Estimates from a network trained on simulations

We ran ML-r2SCAN with HSE06 band edges on V on Y's site in Ba2YSbO6 in P21/c (in the growth that favours it most) (remark: further charges may be stable) and found that its formation energy (E<sub>F</sub> = E<sub>g</sub>/2) is 0.8 eV.
When Ba<sub>2</sub>InScTe<sub>5</sub> in R-3m is calculated with ML-r²SCAN, the isotopically pure average lattice thermal conductivity at 300 K (r2SCAN, BTE) is 1.0 W/mK.
We ran ML-r²SCAN on Zr<sub>2</sub>N<sub>2</sub>Se(0001) surface in P6<sub>3</sub>/mmc and found that its ionization potential (IP) is 6.4 eV.
When V<sub>2</sub>TaC<sub>3</sub> in Immm is calculated with ML-r²SCAN, the shear modulus is 223 GPa.
We ran ML-r²SCAN on Mg<sub>3</sub>Ga<sub>2</sub>Te<sub>6</sub> in C2 and found that its optical dielectric constant calculated with r2SCAN is 6.5.
When the (011) surface of ZnBr3Cl2 in P-1 is calculated with ML-r2SCAN+rVV10, the specific surface energy is 0.2 J/m².
We ran ML-r²SCAN on BiTiTaO<sub>6</sub>(10-12) surface in P-31c (from the bulk band edges) and found that its ionization potential (IP) is 6.3 eV.
When the tetragonal TaGaCoSi₆Rh₁₁(111) surface in #99 is calculated with ML-r2SCAN+rVV10, the specific surface energy is 2.3 J/m².
We ran ML-r2SCAN+rVV10 on the 1L Sb<sub>2</sub>Te<sub>3</sub>/MoSi<sub>2</sub> (110) interface and found that its unrelaxed W<sub>sep</sub> is 1.2 J/m².
We ran ML-r²SCAN on TiNb<sub>4</sub>S<sub>4</sub> in Amm2 and found that its ρ(300 K) is 111 micro-ohm cm.
When Ca<sub>2</sub>B<sub>2</sub>O<sub>5</sub> in P-1 (temp. 300 K) is calculated with ML-r²SCAN, the κ<sub>lat</sub> without phonon-isotope scattering is 4 W/mK.
When a S substitutional on As in BeAs<sub>2</sub> in C2/c (in the growth regime where the defect forms most readily) is calculated with ML-r2SCAN with HSE06 band edges (remark: further charges may be stable), the formation energy (E<sub>F</sub> = E<sub>g</sub>/2) is 2.0 eV.